Compound, Symmetry, Case, Method, Remark, Result
Zn3TeN4, Pmn21, "Zn migration by the interstitial mechanism, charge: 2, path: the easiest", ML-HSE06 on a learned potential's paths, -, migration energy ΔEm 0.40 eV
NbGa2Co6RuPt5, P4/mmm, -, ML-DFT-r2SCAN, -, K0 215 GPa
Ho2MgGe2, P4/mbm, -, ML-DFT-HSE06, 4f levels left out, predicted electronic band gap 0.00 eV
CsCr3S3 (cesium chromium sulfide), P63/m, -, ML-DFT-r2SCAN, -, me* 1.27 m0
ordered Ga0.5Al0.5As, P-4m2, "V(As)^×, As-rich", ML-r²SCAN+rVV10, -, formation energy 4.27 eV
Ba2CaAg2S4 (barium calcium silver sulfide), C2/m, -, ML-r²SCAN+rVV10, -, hole mass 0.91 m0
K2Yb7 intermetallic, P-3m1, (01-14) facet, ML-r²SCAN+rVV10, -, WF 2.67 eV
Cs5K2Rb5O6, Pnna, -, ML-DFT-r2SCAN, -, predicted electronic band gap 1.61 eV
"a-SiO2/(Cs,Pr)Ox/a-HfO2 (Cs:Pr = 50:50 in the interlayer)", -, -, ML-DFT-r2SCAN, a learned potential made the glass; this method failed a lab check; the HfO2 is largely crystalline, threshold voltage shift -1.305 V
Al4Sb3P, P-43m, "(100) surface, from the bulk band edges", ML-DFT-HSE06, -, E_vac − E_VBM 5.50 eV
In0.0625Al0.125Ga0.8125As0.3125P0.6875/Al0.5Ga0.5As0.4375P0.5625 interface grown on In0.3125Ga0.6875As(110), -, -, ML-HSE06 with spin–orbit coupling, this method failed a lab check, barrier height for holes going from In0.0625Al0.125Ga0.8125As0.3125P0.6875 to Al0.5Ga0.5As0.4375P0.5625 0.16 eV
Zr2Ta2NbAl15, P4/mmm, -, ML-DFT-PBEsol, -, shear modulus G 96 GPa